Estimated by a model fitted to DFT

Within surrogate hybrid DFT (HSE06), a Cr–Mn defect pair (Cr_i–Mn_i) in diamond cubic silicon (No. 227) is found to have a binding energy (neutral defects, energy released on pairing) of 0.93 eV. Within estimated hybrid DFT (HSE06), a vacancy of Zr next to interstitial Na in monoclinic ZrO2 (P21/c) is found to have a binding energy ((V_Zr–Na_i)¹⁻ formed from V_Zr²⁻ + Na_i¹⁺, energy released on pairing) of 2.56 eV. P on S's site next to Zr on Mo's site in 2H-MoS2 (P63/mmc) was studied in ML-estimated hybrid DFT (HSE06) (remark: shallow levels aren't counted), where its charge-state transition level (1-/2-) referenced to the VBM equals 0.4 eV. Within ML-estimated hybrid DFT (HSE06), a Cd–vacancy defect pair (Cd_Si–V_N) in beta-silicon nitride (remark: shallow levels aren't counted) is found to have a charge-state transition level (2-/3-) referenced to the VBM of 4.79 eV.